C12H18PbN10O10P2 [P-1, no. 2] by ML-r²SCAN+rVV10 -> effective mass of electrons 8.6 m_e
Rb4CeAc3Te8 [R-3m, no. 166] by ML-r²SCAN+rVV10 -> effective mass of electrons 31 m_e
Zn2CdS3 [Fdd2, no. 43] by ML-r2SCAN -> effective mass of electrons 0.190 m_e
BaInGeF [P3m1, no. 156] by ML-r2SCAN -> effective mass of electrons 0.164 m_e
BiO(NO3) [Pcca, no. 54] by ML-r²SCAN+rVV10 -> effective mass of electrons 1.67 m_e
Ba2Ca4Nd3Bi3Se15 [P-1, no. 2] by ML-r²SCAN+rVV10 -> effective mass of electrons 0.53 m_e
Li2SrThSe4 [P2/m, no. 10] by ML-r²SCAN+rVV10 -> effective mass of electrons 0.62 m_e
C8H2Cu2N12O [C2/c, no. 15] by ML-r²SCAN+rVV10 -> effective mass of electrons 12.0 m_e